Estimated by a model fitted to DFT

## Sc2Si2O7(110) covered by NiTe2(0001)
ML-predicted r2SCAN+rVV10 results
remark: this method failed a lab check: work of separation
work of separation W_sep: 0.36 J/m2

## PtP2(100) covered by WSi2(001)
ML-predicted r2SCAN+rVV10 results
remark: this method failed a lab check: work of separation
work of separation W_sep: 2.42 J/m2